* a-Ge<sub>28</sub>As<sub>17</sub>Sb<sub>14</sub>Se<sub>41</sub>: ML-r2SCAN with HSE06's shift (remark: a learned potential made the glass; this method failed a lab check) estimated E<sub>g</sub> (Tauc) 0.86 eV
* a-ZrO<sub>2</sub>/crystalline Ni<sub>3</sub>Al interface: ML-r²SCAN (remark: a learned potential made the glass; this method failed a lab check) EWF 4.25 eV